Rough figures, taken from calculations and perturbed at random.

As for a-Ti₀.₃₃(Si,Ge)0.67/Si₀.₅Ge₀.₅ interface model 1 with C_Ge in plane 2 (site 3, first shell of 1 Ge and 3 Si), the change in electron Schottky barrier height with approximate r²SCAN (Ansatz, unrelaxed) comes out at about 0.03 eV.
The table lists the approximate r²SCAN+rVV10 with HSE06 band edges Schottky barrier to the valence band for a TaS₂ contact to monolayer h-BN as 1.30 eV.
When the interface of Cd₀.₂₅Mg₀.₇₅S₀.₈₇₅Se₀.₁₂₅ with Ge on a (110) Ge substrate (remark: this method failed a lab check: barrier for electrons) is treated with approximate HSE06+SOC, the conduction band offset (Ge relative to Cd₀.₂₅Mg₀.₇₅S₀.₈₇₅Se₀.₁₂₅) is about -0.21 eV.
The approximate r²SCAN (VASP, unrelaxed, k points: 2) value of the change in electron Schottky barrier height for the B_Si defect coordinated to 1 Ti and 4 Si at site 2 in plane 2 of Si/a-Ti₀.₅₀Si₀.₅₀ junction sample 26 is 0.25 eV.
The approximate HSE functional places the E_bind for neutral pair from neutral constituents (> 0 is attractive) for carbon at the nitrogen position paired with gallium at the aluminum position in wurtzite aluminum nitride at 0.19 eV.
[approximate HSE] The (2−/0) thermodynamic transition level below the conduction band edge for C on Si's site next to interstitial O in alpha-quartz SiO2 (P3221) (remark: C_Si–O_i(-2) is lower with its parts further apart) is about 3.1 eV.
When Ga migration by the interstitial mechanism in ZnS (F-43m, zinc-blende, charge +1) is treated with approximate HSE, the migration barrier for 3D diffusion is 0.43 eV.
The conduction band offset (GaAs relative to Al₀.₆₂₅Ga₀.₃₇₅As₀.₃₇₅P₀.₆₂₅) that approximate HSE06+SOC assigns to the interface of Al₀.₆₂₅Ga₀.₃₇₅As₀.₃₇₅P₀.₆₂₅ with GaAs on a (001) GaAs substrate is about -0.08 eV.
Here the conduction band offset (Al₀.₂₅Ga₀.₇₅As relative to GaAs) for the Al₀.₂₅Ga₀.₇₅As/GaAs(001) interface is given by approximate HSE as 0.38 eV.
Property: energy to transfer the dopant from the GaSb interior to the interface; system: B_Ga at the InAs/GaSb(001) interface (sheet concentration of 0.66×10¹⁴ atoms/cm²); approximate r²SCAN value: -0.03 eV.
For Sc on Si's site next to a vacancy of C in 4H-SiC (P63mc), approximate HSE gives the (−/0) thermodynamic transition level above the valence band edge as about 2.2 eV.
Approximate HSE puts the E_bind for neutral pair from neutral constituents (> 0 is attractive) for carbon at the oxygen position paired with lanthanum at the zirconium position in HfZrO₄ (HZO) (Pc, modeled as an ordered alloy) at about 2.72 eV.
With exchange and correlation described by approximate HSE, the E_bind for neutral pair from neutral constituents (> 0 is attractive) for Cl on Se's site next to a vacancy of Se in zinc-blende ZnSe (F-43m) (remark: the host may rearrange around Cl_Se–v_Se(0)) is 0.6 eV.
When Mg on Ga's site next to Mg on Ga's site in beta-Ga2O3 (C2/m) is treated with approximate HSE, the E_bind for neutral pair from neutral constituents (> 0 is attractive) is -0.41 eV.
Entry for a film of Cr₃Si on Si(110), with interfacial Er (remark: this method failed its lab check; 4f levels left out): approximate r²SCAN with HSE06 band edges Schottky barrier to the valence band = about 1.04 eV.
Method: approximate r²SCAN; property: migration barrier for 3D diffusion; structure: Beᵢ diffusion in zinc-blende aluminum arsenide (+2 charge state); value: about 1.63 eV.
Within the approximate r²SCAN+rVV10 with HSE06 band edges approximation, the Schottky barrier to the valence band for RbLaO₂(101̄4) [R3̄m] contacted by TaRu(110) [P4/mmm] (remark: this method failed a lab check: a barrier's change between two metals on one substrate) takes the value about 3.72 eV.
